Machine-learning estimates, not calculations

Within ML-predicted r²SCAN+rVV10, Im-3m K(111) on Fm-3m Na2Se(111) (remark: this method failed a lab check: work of separation) is found to have a work of separation of 0.23 J m-2.
Within ML-predicted r²SCAN+rVV10, the orthorhombic Cr3C2(001)/tetragonal HfO2(001) interface (remark: this method failed a lab check: work of separation) is found to have a work of separation of 2.04 J m-2.
Within ML-predicted r²SCAN+rVV10, the rhombohedral Ca2AsI(10-11)/cubic AlAs(110) interface is found to have a work of separation of 0.48 J m-2.
Within ML-predicted r²SCAN+rVV10, the cubic ZrIr3(111)/cubic Xe(111) interface (remark: this method failed a lab check: work of separation) is found to have a work of separation of 0.32 J m-2.
Within ML-predicted r²SCAN+rVV10, the β-Ta2N(0001)/rhombohedral Bi(01-15) interface is found to have a work of separation of 2.45 J m-2.
Within ML-predicted r²SCAN+rVV10, the rhombohedral NiS(10-11)/tetragonal SnO2(101) interface (remark: this method failed a lab check: work of separation) is found to have a work of separation of 1.29 J m-2.
the cubic FeNi3(111)/trigonal GeO2(10-11) interface was studied in ML-predicted r²SCAN+rVV10 (remark: this method failed a lab check: work of separation), where its work of separation equals 1.9 J m-2.
Within ML-predicted r²SCAN+rVV10, W-terminated tungsten carbide-type WC(0001) with a Pd(001) overlayer (remark: this method has passed no lab check, and failed one on pairs that react) is found to have a work of separation of 5.46 J m-2.
the tetragonal FeNi(001)/hexagonal ScB2(11-20) interface was studied in ML-predicted r²SCAN+rVV10, where its work of separation equals 4.22 J m-2.
Within ML-predicted r²SCAN+rVV10, the fcc Ag(111)/orthorhombic RuP2(001) interface (remark: this method failed a lab check: work of separation) is found to have a work of separation of 2.06 J m-2.
Within ML-predicted r²SCAN+rVV10, I4/mmm Pt2Si(112) on P42/mnm CoF2(100) (remark: this method failed a lab check: work of separation) is found to have a work of separation of 0.64 J m-2.
Within ML-predicted r²SCAN+rVV10, the hexagonal AuSn(10-10)/tetragonal ZrSiS(001) interface is found to have a work of separation of 0.57 J m-2.
Within ML-predicted r²SCAN+rVV10, the B2 TbMg(111)/CsCl-type YbPd(111) interface is found to have a work of separation of 2.37 J m-2.
Within ML-predicted r²SCAN+rVV10, Pm-3m HfIr3(111) on Fm-3m Rh(111) is found to have a work of separation of 6.05 J m-2.
Within ML-predicted r²SCAN+rVV10, the monoclinic Ta2Te3(20-1)/trigonal HfTe2(0001) interface is found to have a work of separation of 0.26 J m-2.
Cmcm CaAg(010) on Fm-3m YB12(111) was studied in ML-predicted r²SCAN+rVV10, where its work of separation equals 2.76 J m-2.
the cubic Cu3Au(100)/orthorhombic HfSi2(001) interface was studied in ML-predicted r²SCAN+rVV10, where its work of separation equals 3.21 J m-2.
GeO2(0001) (quartz type) with a K(110) overlayer was studied in ML-predicted r²SCAN+rVV10 (remark: this method failed a lab check: a work of adhesion's change between two substrates), where its work of separation equals 0.87 J m-2.
Within ML-predicted r²SCAN+rVV10, the tetragonal MoO2(100)/trigonal SiO2(01-11) interface (remark: this method failed a lab check: work of separation) is found to have a work of separation of 1.38 J m-2.
Within ML-predicted r²SCAN+rVV10, the rhombohedral TiNb3O6(10-11)/CsCl-type TlCl(110) interface is found to have a work of separation of 0.92 J m-2.
Within ML-predicted r²SCAN+rVV10, the hexagonal MoTe2(0001)/trigonal CaZn2As2(0001) interface is found to have a work of separation of 0.41 J m-2.
Within ML-predicted r²SCAN+rVV10, Pm-3m KTaO3(110) on F-43m GaP(100) is found to have a work of separation of 0.76 J m-2.
Within ML-predicted r²SCAN+rVV10, the hexagonal Ru(10-10)/orthorhombic LaAsTe(001) interface (remark: this method failed a lab check: work of separation) is found to have a work of separation of 2.27 J m-2.
the rock-salt NaI(100)/scheelite-type HfGeO4(001) interface was studied in ML-predicted r²SCAN+rVV10, where its work of separation equals 0.26 J m-2.
Within ML-predicted r²SCAN+rVV10, the C40 TaGe2(0001)/antifluorite Mg2Si(110) interface (remark: this method failed a lab check: work of separation) is found to have a work of separation of 1.86 J m-2.
Within ML-predicted r²SCAN+rVV10, the hexagonal NiAs(10-10)/Heusler Co2MnSn(110) interface is found to have a work of separation of 2.28 J m-2.
the cubic ScAl3(111)/cubic TaIr3(111) interface was studied in ML-predicted r²SCAN+rVV10, where its work of separation equals 4.96 J m-2.
Within ML-predicted r²SCAN+rVV10, the B2 TiRe(110)/cubic SrSe(100) interface (remark: this method failed a lab check: work of separation) is found to have a work of separation of 1.42 J m-2.
rutile-type RuO2(100) with a NiAl(110) overlayer was studied in ML-predicted r²SCAN+rVV10 (remark: this method has passed no lab check, and failed one on pairs that react), where its work of separation equals 2.86 J m-2.
Within ML-predicted r²SCAN+rVV10, the cubic Ba3SnO(100)/orthorhombic Gd3GaO6(110) interface (remark: this method failed a lab check: work of separation) is found to have a work of separation of 1.28 J m-2.
the rhombohedral Sb(0001)/bcc Li(110) interface was studied in ML-predicted r²SCAN+rVV10, where its work of separation equals 1.06 J m-2.
Within ML-predicted r²SCAN+rVV10, the tetragonal YSi2(103)/monoclinic In2Ge2O7(110) interface (remark: this method failed a lab check: work of separation) is found to have a work of separation of 1.38 J m-2.